Compound, Theory, Remark, Work of separation [J/m²]
"tetragonal HfO2(100)/MgSb2O6(001) stack, lattice match 2", ML-r²SCAN+rVV10, this method failed a lab check, 2.3
"CoSi2(110)/ZnSe(100) stack, lattice match 2", ML-r²SCAN+rVV10, this method failed a lab check, 1.2
TaC(100)/Pt6Si5(001) stack, ML-r²SCAN+rVV10, this method failed a lab check, 2.4
Pnma SrZnO2(100) on Pm-3m NaTaO3(110), ML-r²SCAN+rVV10, this method failed a lab check, 1.3
MgWO4(110)/SrMg2N2(0001) stack, ML-r²SCAN+rVV10, this method failed a lab check, 1.1
"CoSi(100)/Sc5Ge3(10-10) stack, lattice match 3", ML-r²SCAN+rVV10, this method failed a lab check, 3.3
"AlAs(110)/CuAl2(101) stack, lattice match 3", ML-r²SCAN+rVV10, this method failed a lab check, 1.4
P-3m1 SiTe2(0001) on R-3m GeSb2Te4(0001), ML-r²SCAN+rVV10, this method failed a lab check, 0.3
"cubic GeTe(100)/Au(111) stack, lattice match 3", ML-r²SCAN+rVV10, this method failed a lab check, 1.2
P63/mmc Mg(0001) on Fm-3m Cs2SnCl6(111), ML-r²SCAN+rVV10, this method failed a lab check, 0.8
ScB12(111)/MgRh2O4(110) stack, ML-r²SCAN+rVV10, this method failed a lab check, 4.1
Gd3BiO3(001)/SrZnO2(001) stack, ML-r²SCAN+rVV10, this method failed a lab check, 1.5